Calculated results with some random noise added

[approximate HSE06] zinc-blende InP, Cd_In-S_P pair: charge-neutral pair binding energy = 1.31 eV
[approximate HSE06] tetragonal rutile SnO2, Sb occupying one Sn site with the H interstitial as its nearest neighbour: binding energy, neutral complex from neutral partners = 0 eV